Properties predicted by machine learning.

* Zr₆Sn₂BiTe₃As (#160): ML-DFT (r2SCAN) plasma frequency 1.87 eV
* fcc aluminum, dilute limit of Ni doping: ML-DFT (r2SCAN) heat of solution from its element -0.92 eV
* amorphous Si79Al21 oxynitride with 62% N: ML-r²SCAN with HSE06's shift (remark: a learned potential made the glass; this method failed a lab check) predicted Tauc gap 5.00 eV
* monolayer WSi2N4 on Au(111): ML-r²SCAN+rVV10 unrelaxed work of separation 0.49 J/m²
* 61SiO₂-25MgO-14SrO glass (mol%): ML-DFT (r2SCAN) (remark: a learned potential made the glass) static dielectric constant 6.75
* junction between In₀.₁₂₅Ga₀.₈₇₅As and Hg₀.₂₅Mg₀.₇₅S, pseudomorphic on GaAs(001): ML-HSE06 with spin–orbit coupling (remark: this method failed a lab check) electron barrier from the first layer into the second -0.05 eV
* RbTbSe₂(11-20) (R-3m) covered by K₃Sb(0001) (P6₃/mmc), fit 4: ML-r²SCAN+rVV10 with HSE06 band edges (remark: 4f levels left out) valence offset (film less substrate) 1.80 eV
* Cu₃Au(111) on a Sc₂O₃(110) (bixbyite type) substrate: ML-r²SCAN+rVV10 with HSE06 band edges electron barrier 2.53 eV
* Te₁₅Si₈Se₇₇ glass: ML-r²SCAN with HSE06's shift (remark: a learned potential made the glass; this method failed a lab check) predicted Tauc gap 1.22 eV
* 65.5ZnO-21.2In₂O₃-13.3SnO₂ glass (mol%): ML-r²SCAN+rVV10 (remark: a learned potential made the glass) formation energy -1.66 eV/atom
* tin diselenide (#164), Al incorporated on the Sn sublattice (Al(Sn)): ML-r²SCAN+rVV10 with HSE06 band edges (remark: further charges may be stable) transition level above valence band (0/-1) 0.39 eV
* Zr₅Mn₄Ni (#123): ML-DFT (r2SCAN) plasma frequency 3.33 eV
* CoAl(110) on a CeO₂(110) (fluorite type) substrate: ML-r²SCAN+rVV10 (remark: this method failed a lab check) work of separation 1.73 J/m²
* Cu24Ga7As (I222), (010) surface: ML-DFT (r2SCAN) surface energy 1.31 J/m²
* C16H12K2O6 (P21/c), F on O's site: ML-r²SCAN+rVV10 with HSE06 band edges (remark: further charges may be stable) transition level above valence band (+1/0) 2.65 eV
* AgIn₅S₈ (#111): ML-DFT (r2SCAN) electronic permittivity by r2SCAN 5.88
* LaBiCu₂O₂Se₂ (#99), Al incorporated on the La sublattice (Al(La)): ML-hybrid DFT (HSE06) (remark: further charges may be stable) transition level above valence band (0/-1) 1.02 eV
* Zn₈In₈Al₇YO₃₂(012) surface (#42): ML-DFT (r2SCAN) surface energy 1.31 J/m²
* YMo6Sr8 (R-3): ML-r²SCAN+rVV10 plasma frequency 1.82 eV
* Mg₂HgGeO₅ (#47): ML-r²SCAN, quasi-harmonic to first order mean linear thermal expansion at 300 K by r2SCAN 9.4 10⁻⁶/K
* Na₂CuGeO₄ (#7): ML-DFT (r2SCAN) predicted band gap 1.26 eV
* As₁₁Ga₈₉ glass: ML-r²SCAN+D3 (remark: a learned potential made the glass) predicted gap without tail states 1.74 eV
* 80Lu₂O₃-20Al₂O₃ glass (mol%): ML-r²SCAN with HSE06's shift (remark: a learned potential made the glass; this method failed a lab check) predicted Tauc gap 5.14 eV
* SrMn₃Si₂ (#5), neutral Sr vacancy (V(Sr)), Sr-rich: ML-DFT (r2SCAN) formation energy 2.84 eV